According to ML-DFT-r2SCAN, Nb5HfC6 in C2/m has a bulk modulus B0 of 305 GPa. At the ML-DFT-r2SCAN level, FeLa5Si2 in I4/mcm shows a bulk modulus B0 of 45.0 GPa.